Machine-learning estimates, not calculations

ML-estimated r2SCAN+rVV10 run on I4/mmm TiAl3(112) on I4/mmm TiH2(101) finished: work of separation (WoS) = 2.33 J m⁻²
ML-estimated r2SCAN+rVV10 run on niobium(100)/calcium fluoride (111) interface (remark: this method failed a lab check: work of separation) finished: work of separation (WoS) = 0.91 J m⁻²
ML-estimated r2SCAN+rVV10 run on film of scandium(0001) on yttrium disilicate (110) (thortveitite type) (remark: this method failed a lab check: a work of adhesion's change between two substrates) finished: interfacial cleavage energy = 1.66 J m⁻²
ML-estimated r2SCAN+rVV10 run on palladium diantimonide (100)/silicon(110) interface (remark: this method failed a lab check: work of separation) finished: work of separation (WoS) = 1.85 J m⁻²
ML-estimated r2SCAN+rVV10 run on thorium monotelluride (110)/LaRh2(110) interface finished: work of separation (WoS) = 3.15 J m⁻²
ML-estimated r2SCAN+rVV10 run on LaPb3(110)/hexagonal cobalt(10-10) interface finished: work of separation (WoS) = 2.35 J m⁻²
ML-estimated r2SCAN+rVV10 run on iridium(110)/hexagonal niobium nitride (10-11) interface finished: work of separation (WoS) = 5.29 J m⁻²
ML-estimated r2SCAN+rVV10 run on Im-3m Li(111) on Fm-3m NaBr(110) (remark: this method failed a lab check: work of separation) finished: work of separation (WoS) = 0.46 J m⁻²
ML-estimated r2SCAN+rVV10 run on P63/mmc TiSe(10-10) on Pnma NiGe(001) finished: work of separation (WoS) = 1.13 J m⁻²
ML-estimated r2SCAN+rVV10 run on R-3m PtCoO2(0001) on Fmmm Rb2P3(111) (remark: this method failed a lab check: work of separation) finished: work of separation (WoS) = 2.78 J m⁻²
ML-estimated r2SCAN+rVV10 run on zirconium monotelluride (10-10)/gallium phosphide (100) interface (remark: this method failed a lab check: work of separation) finished: work of separation (WoS) = 0.65 J m⁻²
ML-estimated r2SCAN+rVV10 run on MgAu(100)/PtSn2(110) interface finished: work of separation (WoS) = 1.76 J m⁻²
ML-estimated r2SCAN+rVV10 run on antimony triiodide (01-12)/BaMg2Sb2(0001) interface finished: work of separation (WoS) = 0.53 J m⁻²
ML-estimated r2SCAN+rVV10 run on hafnium monosilicide (210)/CuBS2(101) interface (remark: this method failed a lab check: work of separation) finished: work of separation (WoS) = 1.91 J m⁻²
ML-estimated r2SCAN+rVV10 run on YCo5(11-21)/molybdenum disilicide (101) interface finished: work of separation (WoS) = 4.03 J m⁻²
ML-estimated r2SCAN+rVV10 run on P42/mnm MoO2(100) on P63/mmc AgAlO2(10-10) (remark: this method failed a lab check: work of separation) finished: work of separation (WoS) = 0.51 J m⁻²